# Learned estimates of DFT results for materials that may not exist (not simulated directly)

[ML-PBEsol] CeMgN₂ (space group I4₁/amd), Va_N× defect, μ_N at the N-rich limit: E_form = 2.36 eV
[ML-r2SCAN] CoAgSn4 (space group C2/c), neutral Ag vacancy, Ag-rich: E_form = 0.30 eV
[ML-r2SCAN] Mn5Rh (space group P-3), neutral Mn vacancy, Mn-rich: E_form = 1.38 eV
[ML-r2SCAN] MnAsS₃ (space group C2/m), Va_S× defect, μ_S at the S-rich limit: E_form = 1.05 eV
[ML-r2SCAN] GaScZnO₄ (space group P2₁/m), Va_Sc× defect, μ_Sc at the Sc-rich limit: E_form = 13.39 eV
[ML-r2SCAN] Hf₆C₅As₂ (space group P3̄m1), Va_C× defect, μ_C at the C-rich limit: E_form = 1.11 eV
[ML-r2SCAN] AgSbTe (space group Pnma), neutral Ag vacancy, Ag-rich: E_form = 0.13 eV
[ML-r2SCAN] CdCu₂SiTe₃Se (space group Cm), Va_Cu× defect, μ_Cu at the Cu-rich limit: E_form = 0.04 eV